Rough figures, taken from calculations and perturbed at random.

Turning to the Mo host with Be solute at T = 900 K, the approximate r2SCAN GB segregation energy at the energetically preferred site amounts to about -1.6 eV.
We report the approximate r2SCAN metastable (0/-1) charge transition level above the VBM for Si on As's site next to a vacancy of As in zinc-blende GaAs (F-43m) as 1.3 eV.
Note that the approximate r2SCAN with hybrid band edges ΔE_c (Sn0.7Ta0.3O2.15 minus GaN) for a-Sn0.7Ta0.3O2.15/GaN (remark: a learned potential made the glass; this method failed a lab check: barrier for electrons) is -0.25 eV.
[approximate HSE06] The ΔE_seg (Al0.25Ga0.75N bulk → interface) for Be in place of Al or Ga at the interface of Al0.25Ga0.75N on GaN(0001) (2.85×10¹⁴ per cm²) is about 0.0 eV.
Approximate r2SCAN | the Ge_{Al}-Ti_{Al} associate in 2H-AlN | complex binding energy ((Ge_{Al}–Ti_{Al})^+1 formed from Ge_{Al}^+1 + Ti_{Al}^0, energy released on pairing) | -0.2 eV
We report the approximate HSE06 E_rel (Ga site, In0.5Ga0.5P atomic layer 2, main interface site = 0) for manganese incorporated on aluminum, gallium or indium sites at the interface between In0.5Al0.5P and the In0.5Ga0.5P(001) substrate (2D concentration of 1.55×10¹⁴ atoms per cm²) as -0.03 eV.
Checked the approximate HSE06 complex binding energy (Fermi level at the conduction band minimum, energy released on pairing) for F on O's site next to Mg on Al's site in α-Al2O3 (R-3c) and got -0.1 eV.
For reference, the approximate HSE06 (0/-1) charge transition level below the CBM for the C_{As}-V_{Ga} associate in zinc-blende GaAs (remark: C_As–v_Ga(0) can rearrange into a lower defect; the host may rearrange around C_As–v_Ga(0); C_As–v_Ga can rearrange into a lower defect) is about 1.26 eV.
The predicted ΔE_m ([1 0 0] direction) for B interstitial migration in polar orthorhombic HfO2 (Pca2_1, singly negative), using approximate HSE06, is 1.45 eV.
With the approximate r2SCAN+rVV10 with HSE06 band edges functional, the valence band lineup (Na2S measured from ZrO2) for the Na2S (110)/monoclinic ZrO2 (11-1) heterojunction works out to about 1.5 eV.
As for Ca on Ga's site next to Cl on O's site in beta-Ga2O3 (C2/m), the lowest calculated energy vs. the NN pair (charge 0, separation 3.53 Å) with approximate r2SCAN comes out at -0.1 eV.
[approximate r2SCAN with HSE06 band edges] The Schottky barrier to the valence band for Pd2B on F-terminated diamond(001) (remark: this method failed its lab check) is 3.8 eV.
The approximate r2SCAN with HSE06 band edges Schottky barrier to the conduction band for AuGa on top of Ge (111) (remark: this method failed its lab check) is 0.85 eV.
For the BiOF (001)/AlInAs2 (001) [zincblende (100)] heterojunction, approximate r2SCAN+rVV10 with HSE06 band edges gives the valence band lineup (BiOF measured from AlInAs2) as -3.57 eV.
The approximate HSE06 + spin-orbit coupling value of the ΔSBH for electrons for As for Si in plane 4 (site 1, with 4 Si as neighbours) at a contact of amorphous Mo0.33Si0.67 on Si, sample 1 is about -0.5 eV.
If approximate r2SCAN is used for migration of the Co_{W}–V_{W} pair in bcc W (Im-3m), the resulting E_b (solute–vacancy, positive = attractive) is about 0.22 eV.
